# Values estimated by a neural network (not calculations)

[ML-r²SCAN and HSE06] AgPtP2O8 [C2/m, #12]: ε_s = 10.0
[ML-DFT-r2SCAN] Pa2BaO6 [Pnma, #62]: ε_s = 20.8